Machine-learning estimates, not calculations

{"formula": "zinc-blende silicon carbide", "case": "substitutional K on the Si site neighboring substitutional Pt on the C site", "xc": "ML-estimated HSE06", "remark": "shallow levels aren't counted", "transition level above valence band (+1/0) [eV]": 1.07}